Surrogate-model predictions

Formula, Theory, Interfacial work of separation [J m-2]
CaCN2 (01-12)/NiSi3P4 (102), surrogate r2SCAN+rVV10, 1